Estimated by a model fitted to DFT

Crystal, Functional, Remark, Interfacial work of separation [J/m2]
tetragonal HfO2(101) on a La2O2S(0001) substrate, ML-predicted r2SCAN+rVV10, -, 1.21
PtGeSe(100) on a CdZnTe2(001) [zincblende (100)] substrate, ML-predicted r2SCAN+rVV10, -, 0.84
Sn(110) on a RuAs2(010) substrate, ML-predicted r2SCAN+rVV10, this method failed a lab check: work of separation, 1.42
P4/mmm TaRu(101) on Pna21 BeSiN2(010), ML-predicted r2SCAN+rVV10, this method failed a lab check: work of separation, 2.74
TiC(100) on a tetragonal BaTiO3(100) substrate, ML-predicted r2SCAN+rVV10, this method failed a lab check: work of separation, 1.42
NbP(001) on a PdGa(110) substrate, ML-predicted r2SCAN+rVV10, -, 3.5
I41/a CaZnF4(112) on P-3m1 MgBr2(0001), ML-predicted r2SCAN+rVV10, -, 0.26
Pt3Si(110) on a MnPd(001) substrate, ML-predicted r2SCAN+rVV10, -, 3.95
VB2(10-11) on a RbAgO(110) substrate, ML-predicted r2SCAN+rVV10, this method failed a lab check: work of separation, 0.54
CuS2(100) on a TiN(100) substrate, ML-predicted r2SCAN+rVV10, -, 1.39
Sc3InN(110) on a RbLaSe2(10-14) substrate, ML-predicted r2SCAN+rVV10, this method failed a lab check: work of separation, 1
Pt(001) on B-ended W2B(001) (CuAl2 structure), ML-predicted r2SCAN+rVV10, "this method has passed no lab check, and failed one on pairs that react", 4.87
Ru(0001) on LaInO3(001) (orthorhombic perovskite structure), ML-predicted r2SCAN+rVV10, this method failed a lab check: a work of adhesion's change between two substrates, 2.05
AgBr(100) on a WSe2(0001) substrate, ML-predicted r2SCAN+rVV10, -, 0.36
P63/mmc LaSeF(10-14) on P21/c NdSe2(100), ML-predicted r2SCAN+rVV10, -, 0.86
CaBr2(100) on a Ba2ZnN2(101) substrate, ML-predicted r2SCAN+rVV10, -, 0.32
GaAs(110) on a CaCrO4(101) substrate, ML-predicted r2SCAN+rVV10, -, 0.61
LaCuO3(11-20) on a SrTiO3(110) substrate, ML-predicted r2SCAN+rVV10, this method failed a lab check: work of separation, 2.98
Ni(001) coating on LiAlO2(100) (γ-LiAlO2 structure), ML-predicted r2SCAN+rVV10, this method failed a lab check: a work of adhesion's change between two substrates, 0.96
PmPo(100) on a TaIr3(100) substrate, ML-predicted r2SCAN+rVV10, -, 2.96
PbF2(111) on a RbYS2(0001) substrate, ML-predicted r2SCAN+rVV10, -, 0.25
Ti(10-10) on a Ba2ZrO4(110) substrate, ML-predicted r2SCAN+rVV10, this method failed a lab check: work of separation, 2.11
PtSi(101) on a Ta3AlC2(0001) substrate, ML-predicted r2SCAN+rVV10, -, 4.25
LuIr2(100) on a tetragonal HfO2(100) substrate, ML-predicted r2SCAN+rVV10, this method failed a lab check: work of separation, 2.42